Every entry in this file is a machine-learned estimate of what the listed functional would return, not a calculated or measured result. Some random noise has been added.

Note on an interface holding 1.2e15 H atoms per square centimetre between ruthenium aluminide (110) and yttrium fluoride (111) (remark: not checked against measurements): work of separation with ML-predicted r²SCAN is 0.31 J m⁻².
Result for sodium fluoride (001) covered first with an amount of S equivalent to 1.25 ML and then with indium (101) (remark: not checked against measurements), ML-predicted r²SCAN level, relaxed work of adhesion: 0.04 J m⁻².
Within the ML-predicted r²SCAN approximation, the separation energy per unit area (after relaxation, impurity kept on the side that minimizes the energy) for titanium nitride (001) deposited over P at a dose of 6.2e14 cm^-2 on aluminum fluoride (011̄2) (remark: not checked against measurements) takes the value about 0.09 J m⁻².
For reference, the ML-predicted r²SCAN relaxed work of separation for the Al₃Sc (111)/magnesium fluoride (110) boundary decorated with F impurities at 2.5e14 cm⁻² (remark: not checked against measurements) is about 0.7 J m⁻².
System: TiO2-ended strontium titanate (001) coated with tantalum (110), with Zr at a dose of 1.3e15 cm^-2 at the boundary (remark: this method failed a lab check: a work of adhesion's change between two substrates); functional: ML-predicted r2SCAN+rVV10; relaxed interfacial work of separation: about 2.7 J m⁻².
